Formula; Space group; System; Theory; Four-phonon percentage of the total scattering rate of heat-carrying phonons
Na2MnNb6Cl18; R-3; at 300 K; ML-r2SCAN; 10.6
K2Rb2Sn2Se3O3; P63; at 300 K; ML-r²SCAN+rVV10; 19.5
Rb2Bi4Se7; P21/m; at 300 K; ML-r2SCAN; 10.8
Mg2AlTaN4; Pmn21; at 300 K; ML-r2SCAN; 1.88
MnUB2O7; Pbcm; at 300 K; ML-r2SCAN; 9.8
CaTaGa2MoO7; C2/c; at 300 K; ML-r2SCAN; 6.7
Ba2OS; R-3m; at 300 K; ML-r²SCAN+rVV10; 13.5
PdSe2S5; C2/c; at 300 K; ML-r²SCAN+rVV10; 12.2
BaAl2Te2Se2; Cccm; at 300 K; ML-r²SCAN+rVV10; 10.0
Ra5V3O12Br; P63/m; at 300 K; ML-r2SCAN; 16.0
TiCd2O4; Cccm; at 300 K; ML-r2SCAN; 12.0
MgGa2PdO6; P21/c; at 300 K; ML-r2SCAN; 7.1
Sr2MnO4; I41/acd; at 300 K; ML-r2SCAN; 8.0
RbLaS2; P63/mmc; at 300 K; ML-r²SCAN+rVV10; 8.8
silver tungsten sulfide; Pnma; at 300 K; ML-r²SCAN+rVV10; 30.2
Mg2MnV3PO11; P-1; at 300 K; ML-r²SCAN+U; 7.8
magnesium molybdate; P2/c; at 300 K; ML-r²SCAN+U; 6.4
calcium dialuminate; Pmn21; at 300 K; ML-r2SCAN; 14.2
ordered SiTe0.5Se1.5; C2; at 300 K; ML-r²SCAN+rVV10; 9.8
La2Al4S9; P-1; at 300 K; ML-r2SCAN; 7.5
Ca2OS; Cm; at 300 K; ML-r2SCAN; 9.2
AgPdO(AsO4); P-1; at 300 K; ML-r2SCAN; 15.4
CsY2MnS6; P21/m; at 300 K; ML-r²SCAN+rVV10; 8.7
ordered Cs0.5Rb0.5BiO2; C2; at 300 K; ML-r2SCAN; 16.6